Estimates from a network trained on simulations for materials that may not exist (not calculations)

Task: estimate the ML-r²SCAN+rVV10 with HSE06 band edges result for a Ti₅Si₃(101̄1)/MgGeN₂(010) Schottky contact (remark: this method failed a lab check).
Answer: φ_Bn 1.5 eV

Q: What does ML-r²SCAN+rVV10 with HSE06 band edges give for a Gd₂BiO₂(001)/MgGeO₃(110) Schottky contact (remark: this method failed a lab check; 4f levels left out)?
A: The φ_Bn is 0.2 eV.

Q: What does ML-r²SCAN+rVV10 with HSE06 band edges give for a TaMoN(001)/LaInO₃(001) Schottky contact (remark: this method failed a lab check)?
A: The φ_Bn is 0.9 eV.

Q: What does ML-r²SCAN+rVV10 with HSE06 band edges give for an Au(100)/ZnAl₂Se₄(100) Schottky contact (remark: this method failed a lab check)?
A: The φ_Bn is 1.7 eV.

Task: estimate the ML-r²SCAN+rVV10 with HSE06 band edges result for a Co₂FeAl(111)/LaOF(100) Schottky contact, lattice match 2 (remark: this method failed a lab check).
Answer: φ_Bn 2.5 eV

Q: What does ML-r²SCAN+rVV10 with HSE06 band edges give for a LiZn(100)/triclinic HfZrO₄(001) [baddeleyite (001)] Schottky contact (remark: this method failed a lab check)?
A: The φ_Bn is 0.8 eV.

Q: What does ML-r²SCAN+rVV10 with HSE06 band edges give for a Sb(0001)/Li₂CeN₂(0001) Schottky contact (remark: this method failed a lab check)?
A: The φ_Bn is 1.9 eV.

Q: What does ML-r²SCAN+rVV10 with HSE06 band edges give for a Hf₅Ge₃(101̄0)/MgI₂(0001) Schottky contact (remark: this method failed a lab check)?
A: The φ_Bn is 0.4 eV.

Q: What does ML-r²SCAN+rVV10 with HSE06 band edges give for Im-3m Cr(100) on I4mm Pb2ZrTiO6(110) [perovskite (100)] (remark: this method failed a lab check)?
A: The φ_Bn is 0.5 eV.

Task: estimate the ML-r²SCAN+rVV10 with HSE06 band edges result for a TiSi(001)/TiO₂(101) (P4₂/mnm) Schottky contact, lattice match 2 (remark: this method failed a lab check).
Answer: φ_Bn 0.5 eV

Task: estimate the ML-r²SCAN+rVV10 with HSE06 band edges result for a TiN(100)/cubic GaN(100) Schottky contact, lattice match 2 (remark: this method failed a lab check).
Answer: φ_Bn 1.1 eV

Task: estimate the ML-r²SCAN+rVV10 with HSE06 band edges result for a VP(101̄0)/WO₃(001) Schottky contact (remark: this method failed a lab check).
Answer: φ_Bn -0.7 eV

Task: estimate the ML-r²SCAN+rVV10 with HSE06 band edges result for a ScGe(001)/InGaSb₂(001) [zincblende (100)] Schottky contact (remark: this method failed a lab check).
Answer: φ_Bn 0.1 eV

Q: What does ML-r²SCAN+rVV10 with HSE06 band edges give for a body-centered cubic W(100)/MgPSe₃(0001) Schottky contact (remark: this method failed a lab check)?
A: The φ_Bn is 1.7 eV.

Q: What does ML-r²SCAN+rVV10 with HSE06 band edges give for Pm-3m ScPt3(110) on P4/nmm BiOBr(001) (remark: this method failed a lab check)?
A: The φ_Bn is -0.5 eV.

Q: What does ML-r²SCAN+rVV10 with HSE06 band edges give for a VTc(110)/InTaO₄(010) Schottky contact (remark: this method failed a lab check)?
A: The φ_Bn is 1.1 eV.

Q: What does ML-r²SCAN+rVV10 with HSE06 band edges give for Fd-3m LaMg2(110) on F-43m GaP(110) (remark: this method failed a lab check)?
A: The φ_Bn is 1.2 eV.

Task: estimate the ML-r²SCAN+rVV10 with HSE06 band edges result for a Nb₂AlC(0001)/KAlF₄(001) Schottky contact (remark: this method failed a lab check).
Answer: φ_Bn 5.6 eV

Task: estimate the ML-r²SCAN+rVV10 with HSE06 band edges result for Fm-3m TaC(100) on P63mc AlN(11-20), fit 4 (remark: this method failed a lab check).
Answer: φ_Bn 2.6 eV

Task: estimate the ML-r²SCAN+rVV10 with HSE06 band edges result for I4/mcm W2B(101) on C2/c YNbO4(22-1) (remark: this method failed a lab check).
Answer: φ_Bn 1.2 eV

Task: estimate the ML-r²SCAN+rVV10 with HSE06 band edges result for a ScGe₂(010)/InNbO₄(110) Schottky contact (remark: this method failed a lab check).
Answer: φ_Bn 0.7 eV

Task: estimate the ML-r²SCAN+rVV10 with HSE06 band edges result for an AlTi₄N₃(0001)/WO₃(001) Schottky contact (remark: this method failed a lab check).
Answer: φ_Bn -1.0 eV

Q: What does ML-r²SCAN+rVV10 with HSE06 band edges give for a Co₂B(101)/MgO(100) Schottky contact, lattice match 2 (remark: this method failed a lab check)?
A: The φ_Bn is 3.3 eV.

Task: estimate the ML-r²SCAN+rVV10 with HSE06 band edges result for P63/mmc AuSn(10-10) on Pnma Nd2S3(100) (remark: this method failed a lab check; 4f levels left out).
Answer: φ_Bn -0.2 eV

Q: What does ML-r²SCAN+rVV10 with HSE06 band edges give for a Ti₃AlC₂(0001)/InSb(111)A Schottky contact (remark: this method failed a lab check)?
A: The φ_Bn is -0.1 eV.

Task: estimate the ML-r²SCAN+rVV10 with HSE06 band edges result for C2/m NbSb2(001) on Fm-3m CaS(100) (remark: this method failed a lab check).
Answer: φ_Bn 0.7 eV

Q: What does ML-r²SCAN+rVV10 with HSE06 band edges give for P63/mmc PdTe(10-10) on Cm InGa3N4(010) [wurtzite (11-20)] (remark: this method failed a lab check)?
A: The φ_Bn is 0.7 eV.

Task: estimate the ML-r²SCAN+rVV10 with HSE06 band edges result for a PtSe₂(0001)/SnS₂(0001) Schottky contact (remark: this method failed a lab check).
Answer: φ_Bn 0.3 eV

Task: estimate the ML-r²SCAN+rVV10 with HSE06 band edges result for I41/amd WB(001) on P42/ncm AuI(001), fit 2 (remark: this method failed a lab check).
Answer: φ_Bn 1.4 eV

Q: What does ML-r²SCAN+rVV10 with HSE06 band edges give for a NiSi(111)/Cu₂MgSiS₄(110) Schottky contact (remark: this method failed a lab check)?
A: The φ_Bn is 1.8 eV.

Q: What does ML-r²SCAN+rVV10 with HSE06 band edges give for a hexagonal YSi₂(101̄1)/AlSb(111)A Schottky contact, lattice match 3 (remark: this method failed a lab check)?
A: The φ_Bn is 1.0 eV.

Q: What does ML-r²SCAN+rVV10 with HSE06 band edges give for Im-3m Cr(100) on Fm-3m BaO(100) (remark: this method failed a lab check)?
A: The φ_Bn is 0.1 eV.